Estimated by a model fitted to DFT

At the surrogate HSE06 level, C substituting for N in the first coordination shell of a single N interstitial in wurtzite AlN (space group P63mc) (remark: shallow levels aren't counted) shows a E(-2/-4) − E_VBM of 5.53 eV.
At the ML-predicted HSE06 level, the V_Zr-C_i complex in monoclinic ZrO2 (remark: shallow levels aren't counted) shows a ε(0/-2) referenced to the valence band edge of 3.51 eV.
According to surrogate HSE06, substitutional P on the Hf sublattice paired with Y at a Hf site in monoclinic HfO2 (remark: shallow levels aren't counted) has a transition level above valence band (+1/0) of 0.58 eV.